Rough figures, taken from calculations and perturbed at random.

For a system consisting of interstitial Ta diffusion in boron nitride (F-43m, zinc-blende, doubly positive, unpaired electrons: 1), the approximate DFT (r2SCAN) three-dimensional migration energy is about 2.45 eV.
With exchange and correlation described by approximate DFT (r2SCAN), the Em along [0 0 1] for interstitial S diffusion in zirconium silicate (I4_1/amd, zircon-type, doubly positive) is 1.4 eV.
Note that the approximate DFT (r2SCAN) Em along [0 1 0] for interstitial Fe diffusion in gallium oxide (C2/m, β-phase, doubly positive, unpaired electrons: 4) is 0.39 eV.
Using approximate DFT (r2SCAN), we find that the three-dimensional migration energy for Ga migration by the vacancy mechanism in Si (Fd-3m, diamond-cubic, on Si's site, paired with a vacancy of Si, charge 0, unpaired electrons: 1) is 1.1 eV.
Within the approximate DFT (r2SCAN) approximation, the three-dimensional migration energy for interstitial K diffusion in silicon (singly positive) takes the value about 1.49 eV.
Q: What is the approximate hybrid DFT (HSE06) Em along [0 0 1] for interstitial Mo diffusion in germanium dioxide (P4_2/mnm, rutile, doubly positive, unpaired electrons: 2)? A: about 1.56 eV.
The approximate hybrid DFT (HSE06) value of the three-dimensional migration energy for Mg migration by the interstitial mechanism in Y2O3 (Ia-3, bixbyite, charge +2) is 0.78 eV.
Applied to interstitial Ga diffusion in aluminum arsenide (singly positive), approximate DFT (r2SCAN) gives the three-dimensional migration energy as about 1.50 eV.
If approximate hybrid DFT (HSE06) is used for In migration by the vacancy mechanism in ZnO (P63mc, wurtzite, on Zn's site, paired with a vacancy of Zn, charge -1), the resulting barrier to migration along the (0 0 1) plane is 1.2 eV.
Using approximate hybrid DFT (HSE06), we find that the Em along [0 1 0] for interstitial Ge diffusion in alumina (C2/m, θ-phase, net charge +4) (remark: In r2SCAN a form with the displaced host atom further from the guest, or the host further rearranged, lies up to 0.2 eV below the lowest compact form) is 2.25 eV.
